Estimates for ideal, clean interfaces

When rhombohedral Ni3S2 (10-11) deposited on tetragonal ZnF2 (101) is calculated with ML-r²SCAN+rVV10 (remark: this method failed a lab check: work of separation), the interface separation energy is 0.47 J/m².
We ran ML-r²SCAN+rVV10 on Pm-3m YPt3(100) on Fm-3m Ac(100) and found that its interface separation energy is 4.14 J/m².
We ran ML-r²SCAN+rVV10 on rhombohedral ZnGeO3 (0001) deposited on orthorhombic BaBr2 (001) and found that its interface separation energy is 0.9 J/m².
When cubic ScSb (100) deposited on tetragonal Si3Ge (110) [diamond structure (100)] is calculated with ML-r²SCAN+rVV10 (remark: this method failed a lab check: work of separation), the interface separation energy is 1.09 J/m².
We ran ML-r²SCAN+rVV10 on monoclinic ZrS3 (001) deposited on cubic ScPtSb (110) and found that its interface separation energy is 0.89 J/m².
We ran ML-r²SCAN+rVV10 on rutile-type RuO2 (110) deposited on cubic Fe (110) and found that its interface separation energy is 3.29 J/m².
When cubic CdS (111)A deposited on rhombohedral Ba2NF (01-12) is calculated with ML-r²SCAN+rVV10, the interface separation energy is 1.23 J/m².
We ran ML-r²SCAN+rVV10 on P42/mnm MoO2(001) on P-31c Ti3O(10-10) and found that its interface separation energy is 4.53 J/m².
We ran ML-r²SCAN+rVV10 on B1 ThSe (100) deposited on hexagonal BeO (10-10) (remark: this method failed a lab check: work of separation) and found that its interface separation energy is 1.19 J/m².
When monoclinic Ta2Se3 (10-1) deposited on hexagonal VP (10-10) is calculated with ML-r²SCAN+rVV10, the interface separation energy is 0.52 J/m².
We ran ML-r²SCAN+rVV10 on orthorhombic CuSe2 (010) deposited on orthorhombic HfSi (110) and found that its interface separation energy is 2.32 J/m².
We ran ML-r²SCAN+rVV10 on orthorhombic V6Si5 (011) deposited on cubic Laves phase YRh2 (110) and found that its interface separation energy is 4.24 J/m².
When fcc Cu (111) deposited on C11b TaNi2 (112) is calculated with ML-r²SCAN+rVV10, the interface separation energy is 3.47 J/m².
We ran ML-r²SCAN+rVV10 on β-Co (111) deposited on rhombohedral GeSb2Te4 (0001) (remark: this method failed a lab check: work of separation) and found that its interface separation energy is 1.36 J/m².
We ran ML-r²SCAN+rVV10 on monoclinic ZrTe3 (001) deposited on hexagonal Nd (0001) and found that its interface separation energy is 1.79 J/m².
When cubic TiIr3 (100) deposited on tetragonal CaHCl (001) is calculated with ML-r²SCAN+rVV10 (remark: this method failed a lab check: work of separation), the interface separation energy is 0.89 J/m².
When Cmcm YGe(010) on P-3m1 Ni2In3(01-11) is calculated with ML-r²SCAN+rVV10, the interface separation energy is 1.82 J/m².
We ran ML-r²SCAN+rVV10 on cubic NbO (100) deposited on orthorhombic SrN6 (001) (remark: this method failed a lab check: work of separation) and found that its interface separation energy is 1.66 J/m².
We ran ML-r²SCAN+rVV10 on Pm-3m CoGa(111) on P63/mmc Ta3AlC2(0001) and found that its interface separation energy is 5.02 J/m².
When cubic Mo3Si (110) deposited on rhombohedral PdCoO2 (0001) is calculated with ML-r²SCAN+rVV10, the interface separation energy is 5.27 J/m².
We ran ML-r²SCAN+rVV10 on Co (0001) in contact with TaB (111) (CrB type) (remark: this method has passed no lab check, and failed one on pairs that react) and found that its work of interfacial separation per unit area is 4.55 J/m².
We ran ML-r²SCAN+rVV10 on P4mm BaTiO3(100) on Cmc21 BaMgF4(010) and found that its interface separation energy is 1.07 J/m².
When cubic NbO (110) deposited on hexagonal MoTe2 (0001) is calculated with ML-r²SCAN+rVV10 (remark: this method failed a lab check: work of separation), the interface separation energy is 0.63 J/m².
We ran ML-r²SCAN+rVV10 on Cmcm SrSn(010) on P63/mmc Ti(10-11) and found that its interface separation energy is 1.54 J/m².